Output of a DFT surrogate for real and hypothetical materials (not simulated directly)

formula; space group; functional; elastic constant C44 [GPa]
orthorhombic Co6 Mg1 Zr5; #71; ML-r2SCAN meta-GGA; 69.5
Mg3Fe2(TeO3)6; P21/c; ML-r2SCAN+U; 40.8
orthorhombic Pd2 Th1; #64; ML-r2SCAN meta-GGA; 30.3
Sc2S3; C2/m; ML-r2SCAN+rVV10; 42.5